Machine-learning estimates, not calculations

Task: estimate the estimated r2SCAN+rVV10 result for AuSn(0001) on Cs2TeBr6(111) (remark: this method failed a lab check: work of separation).
Answer: W_sep 0.32 J/m2

Task: estimate the estimated r2SCAN+rVV10 result for Ba(110)/Ta3N5(011) (remark: this method failed its lab check).
Answer: W_sep 1.97 J/m2

Q: What does estimated r2SCAN+rVV10 give for Mo3B2(201) on LaLuO3(001) (remark: this method failed a lab check: work of separation)?
A: The W_sep is 2.19 J/m2.

Q: What does estimated r2SCAN+rVV10 give for Cu2MgSiS4(010) on BaSe3(100)?
A: The W_sep is 0.42 J/m2.